# Estimates from a network trained on simulations

[ML-r2SCAN] orthorhombic KNaReH9 (101) surface (Pnma), from the bulk band edges: E_vac − E_VBM = 6.70 eV
[ML-r²SCAN+U+rVV10] triclinic V2Sb2O7F2 (010) surface (P-1), from the bulk band edges: E_vac − E_VBM = 7.30 eV
[ML-r2SCAN] rhombohedral La4InMo2N9 (10-11) surface (R3m), from the bulk band edges: E_vac − E_VBM = 4.19 eV
[ML-r2SCAN] cubic Sr3PN (110) surface (Pm-3m), from the bulk band edges: E_vac − E_VBM = 1.72 eV
[ML-HSE06] monoclinic Rb3NaAu2P2 (001) surface (Pm), from the bulk band edges: E_vac − E_VBM = 2.02 eV
[ML-r2SCAN] tetragonal Mg4ZnS5 (001) surface (I-4m2), from the bulk band edges: E_vac − E_VBM = 6.55 eV
[ML-HSE06] monoclinic SnPO3K (010) surface (P21/c), from the bulk band edges: E_vac − E_VBM = 5.12 eV
[ML-r²SCAN+rVV10] orthorhombic Ba5As4 (100) surface (Pnma), from the bulk band edges: E_vac − E_VBM = 2.40 eV
[ML-r²SCAN+U] orthorhombic dysprosium orthoferrite (100) surface (P21212), from the bulk band edges (remark: 4f levels left out): E_vac − E_VBM = 6.09 eV
[ML-HSE06] orthorhombic SrLaInSeS3 (210) surface (Pmc21), from the bulk band edges: E_vac − E_VBM = 5.83 eV
[ML-HSE06] orthorhombic SrBaMgSbP (100) surface (Cmc21), from the bulk band edges: E_vac − E_VBM = 3.84 eV
[ML-r2SCAN] tetragonal AgAlGeSe4 (110) surface (I-4), from the bulk band edges: E_vac − E_VBM = 6.31 eV
[ML-r²SCAN+rVV10] rhombohedral CsCeSe2 (10-11) surface (R-3m), from the bulk band edges: E_vac − E_VBM = 2.99 eV
[ML-HSE06] Na2PdCl4 (P4/mmm), (100) surface, from the bulk band edges: E_vac − E_VBM = 6.12 eV
[ML-r²SCAN+rVV10] orthorhombic CuInZrS3 (101) surface (Pnma), from the bulk band edges: E_vac − E_VBM = 4.82 eV
[ML-r²SCAN+U] orthorhombic TlFeCrO4 (110) surface (Imma), from the bulk band edges: E_vac − E_VBM = 4.87 eV
[ML-HSE06] Zr2Tl3Br9Cl4 (Pbam), (201) surface, from the bulk band edges: E_vac − E_VBM = 7.32 eV
[ML-r²SCAN+U] Sb2RePdO6 (P21/c), (010) surface, from the bulk band edges: E_vac − E_VBM = 5.11 eV
[ML-r2SCAN] orthorhombic CdS2 (001) surface (Pnnm), from the bulk band edges: E_vac − E_VBM = 5.17 eV
[ML-HSE06] Sr7Zr(AlO3)6 (R-3), (11-20) surface, from the bulk band edges: E_vac − E_VBM = 4.84 eV
[ML-r2SCAN] tetragonal AgHg2GaSe4 (102) surface (I-42m), from the bulk band edges: E_vac − E_VBM = 5.59 eV
[ML-r²SCAN+U] rhombohedral CaYNiF7 (10-11) surface (R3), from the bulk band edges: E_vac − E_VBM = 8.24 eV
[ML-r2SCAN] orthorhombic lead hexafluorozirconate (110) surface (Cmme), from the bulk band edges: E_vac − E_VBM = 8.53 eV
[ML-HSE06] monoclinic Ca2NiHfO6 (010) surface (P21/c), from the bulk band edges: E_vac − E_VBM = 7.69 eV
[ML-HSE06] Fr2SiF6 (Fm-3m), (331) surface, from the bulk band edges: E_vac − E_VBM = 9.30 eV
[ML-r2SCAN] behierite (tantalum borate), (112) slab, from the bulk band edges: E_vac − E_VBM = 8.24 eV
[ML-r2SCAN] EuBiO4 (C2/c), (110) surface, from the bulk band edges: E_vac − E_VBM = 5.73 eV
[ML-HSE06] monoclinic BeW3O10 (100) surface (P21/c), from the bulk band edges: E_vac − E_VBM = 9.37 eV
[ML-r2SCAN] Ba2TmNbO6 (I41cd), (100) surface, from the bulk band edges (remark: 4f levels left out): E_vac − E_VBM = 5.74 eV
[ML-r²SCAN+rVV10] tetragonal Cs4PtS (110) surface (P4/mmm), from the bulk band edges: E_vac − E_VBM = 2.82 eV
[ML-r2SCAN] HfO(NO3)2 (R-3), (11-20) surface, from the bulk band edges: E_vac − E_VBM = 8.84 eV
[ML-r2SCAN] orthorhombic yttrium fluoride (001) surface (Pnma), from the bulk band edges: E_vac − E_VBM = 8.98 eV